# Neural-network predictions for materials that may not exist (not calculations)

When Pb5Br2Cl3F5 in R-3 is calculated with ML-HSE, the estimated least direct gap with spin-orbit coupling is 4.03 eV.
When Bi1 Br4 I1 in C2/c is calculated with ML-HSE, the estimated least direct gap with spin-orbit coupling is 2.36 eV.
We ran ML-r²SCAN+rVV10 on Na1 Te1 Tl1 in P4/nmm and found that its estimated least direct gap with spin-orbit coupling is 1.21 eV.
We ran ML-HSE on Al1 Au2 Bi1 O6 in C2/c and found that its estimated least direct gap with spin-orbit coupling is 2.37 eV.
When Br1 Cl3 Cs4 F8 Hf2 in I4/mmm is calculated with ML-HSE, the estimated least direct gap with spin-orbit coupling is 6.39 eV.
When Bi1 Cs1 Hg1 Se3 in Cmcm is calculated with ML-r²SCAN+rVV10, the estimated least direct gap with spin-orbit coupling is 0.90 eV.
We ran ML-r²SCAN on Bi2 C3 O9 in I213 and found that its estimated least direct gap with spin-orbit coupling is 3.54 eV.
When Br8 Rb6 Sr1 in Fm-3m is calculated with ML-HSE, the estimated least direct gap with spin-orbit coupling is 5.41 eV.
When Ga1 Rb1 Se2 in I-42m is calculated with ML-HSE, the estimated least direct gap with spin-orbit coupling is 2.99 eV.
When Nb2 O24 V4 W3 in Pbcn is calculated with ML-GW (G₀W₀@r²SCAN), the estimated least direct gap with spin-orbit coupling is 3.45 eV.
When C9H13Nb3OSSb in P21 is calculated with ML-HSE, the estimated least direct gap with spin-orbit coupling is 2.10 eV.
When Br8 Fr2 Th1 in C2/m is calculated with ML-r²SCAN+rVV10, the estimated least direct gap with spin-orbit coupling is 2.37 eV.
We ran ML-HSE on Ni1 O4 Ti2 in Cm and found that its estimated least direct gap with spin-orbit coupling is 1.44 eV.
We ran ML-GW (G₀W₀@r²SCAN) on As1 O12 Pb6 Rb3 Sn1 in P63 and found that its estimated least direct gap with spin-orbit coupling is 4.01 eV.
When Bi1 Cl1 O10 Sr5 Zr2 in Pbca is calculated with ML-GW (G₀W₀@r²SCAN), the estimated least direct gap with spin-orbit coupling is 4.56 eV.
When Cs3 Pa1 S6 Sn2 in C2/m is calculated with ML-HSE, the estimated least direct gap with spin-orbit coupling is 2.15 eV.